Estimates, from a fitted model

For each compound: ML-estimated shear modulus μ [GPa]; ML-estimated polycrystalline bulk modulus [GPa]; ML-estimated volume per atom [Å³]; ML-estimated Debye temperature θ_D [K]; ML-estimated highest phonon frequency [cm^-1]
monoclinic RhBr3 (space group C2/m, no. 12), 13 23 25.6 160 250
Ti6AlSn4Te, 60 110 19.16 350 353
ScCo3, 50 140 13.05 360 299
Ca2Si0.0735Ge0.4165Sn0.5Bi0.01, 22 37 30.1 280 234
La2AlIr9, 73 210 17.35 220 298
OsC, 200 370 10.20 460 630
tetragonal Pr2ScNi2 (space group P4/mbm, no. 127), 17 56 22.3 190 209
AlSiH12N3, 9 13 9.99 370 3102
Zr0.87Y0.13O1.971, 80 180 11.75 550 757
In0.03Sn0.97, 17 49 27.9 190 143
ZnSiH6, 11 15 11.07 360 2111
Sr0.2Ba0.8TeO4, 31 60 16.04 310 795
NdBiTe0.96S0.04, 32 64 30.2 200 164
Pm2Tl4S5, 18 33 27.4 170 263
Nd3BaTaCO10, 52 110 14.20 370 1224
CsAl3O8, 42 78 13.53 450 1019
Dy6TaIrS2O17, 51 130 12.82 360 1026
K0.1Na0.9F, 28 46 13.18 460 298
SnCl4F, 5.8 9 28.4 150 570
Re3O, 150 350 12.75 380 362
LuTi2, 34 78 21.1 260 228
Ar0.72Be0.28, 6.6 9 27.2 200 479
ZrCoGe, 90 160 15.46 410 300
AlCu2Ni, 57 150 12.00 380 310